Surrogate-model predictions

* crystalline InGaZnO4, with Ga and Zn ordered in rows, Ca on In's site next to interstitial Li: ML-predicted HSE06 (remark: shallow levels aren't counted) ε(+1/0) above the valence band maximum 0.12 eV
* HfZrO4 [Pc], P_Zr substitution beside substitutional Al on the Zr sublattice, an ordered alloy: ML-predicted HSE06 (remark: shallow levels aren't counted) energy of the +1/0 transition above the valence band top 0.9 eV
* monoclinic HfO2, W at a site normally held by Hf as a nearest neighbour of C at a site normally held by O: ML-HSE06 (remark: shallow levels aren't counted) transition level above valence band (+8/+6) 1.33 eV